Properties predicted by machine learning (not first-principles results)

monoclinic TbVO₄ (P2/c)
functional: ML-r2SCAN, quasi-harmonic to first order
mean linear thermal expansion coefficient at room temperature from r2SCAN: 8.5 ×10⁻⁶ K⁻¹

orthorhombic Ag₃NbS₂Se₂ (Cmm2), (110) surface plane, from the bulk band edges
functional: ML-r2SCAN+rVV10
ionization energy: 4.55 eV